Values estimated by a neural network for possibly hypothetical materials (not simulated directly).

With ML-r2SCAN, we obtain for a neutral Cu monovacancy (VCu) in Y10IrCu3 (space group P63/mmc) (Cu-rich) an E_form of 0.87 eV.
Calculations on a neutral Bi vacancy in Bi2TeS2 (space group Immm) (Bi-rich) with ML-r²SCAN+rVV10 yield an E_form of 2.28 eV.
Calculations on a neutral S vacancy in Sr2Ca2Bi2S (space group I4/mmm) (S-rich) with ML-r²SCAN+rVV10 yield an E_form of 5.11 eV.
Calculations on a neutral Ni monovacancy (VNi) in NiCrO4 (space group Cmcm) (Ni-rich) with ML-r2SCAN yield an E_form of 5.20 eV.
Calculations on a neutral Bi monovacancy (VBi) in Sr6BiO12 (space group R-3) (Bi-rich) with ML-r2SCAN yield an E_form of 7.14 eV.
With ML-r2SCAN, we obtain for a neutral Rh monovacancy (VRh) in Rh3Pd13 (space group Amm2) (Rh-rich) an E_form of 1.02 eV.
Calculations on a neutral Mn monovacancy (VMn) in Mn3Rh5Sn2 (space group R-3m) (Mn-rich) with ML-r2SCAN yield an E_form of 1.68 eV.
Calculations on a neutral Al monovacancy (VAl) in Pd7Al (space group Fm-3m) (Al-rich) with ML-r2SCAN yield an E_form of 3.37 eV.
With ML-r2SCAN, we obtain for a neutral Ni vacancy in PuNiSb (space group F-43m) (Ni-rich) an E_form of 0.46 eV.
Calculations on a neutral O vacancy in CrZrTaO6 (space group P42nm) (O-rich) with ML-r²SCAN+U yield an E_form of 6.06 eV.
Calculations on a neutral Te vacancy in Ba5Si2Te2 (space group Cmce) (Te-rich) with ML-r²SCAN+rVV10 yield an E_form of 4.46 eV.
With ML-r2SCAN, we obtain for a neutral O vacancy in CsAlO2 (space group Pna21) (O-rich) an E_form of 6.48 eV.